{"formula": "LaY2Ni4Al2", "sg": "C2/m, No. 12", "xc": "ML-r2SCAN meta-GGA", "spectral reflectance R(λ) at 633 nm [%]": 56.2}
{"formula": "HfGe", "sg": "P213", "xc": "ML-r2SCAN meta-GGA", "spectral reflectance R(λ) at 633 nm [%]": 48.3}
{"formula": "SrCu2Ag4Al", "sg": "Cmmm, No. 65", "xc": "ML-r2SCAN meta-GGA", "spectral reflectance R(λ) at 633 nm [%]": 78.8}
{"formula": "Y5TiCrFe2Pt", "sg": "Pmmm, No. 47", "xc": "ML-r2SCAN meta-GGA", "spectral reflectance R(λ) at 633 nm [%]": 51.7}